These calculated values have been blurred a little, so none is exact

baddeleyite (ZrO2), Cl on the O site paired with Nb substituting for Zr / approximate HSE06 (remark: the host may rearrange around Cl_O(+3)) / charge-conserving binding energy for Cl_O(+3) + Nb_Zr(+1) → Cl_O–Nb_Zr(+4): -0.25 eV